CsRb2PaO4 (space group C2/m), neutral Vac_{O}, O-rich
functional: ML-r2SCAN
formation energy: 6.11 eV

FeCr2O4 (space group I41/amd), neutral O vacancy, O-rich
functional: ML-r2SCAN
formation energy: 5.32 eV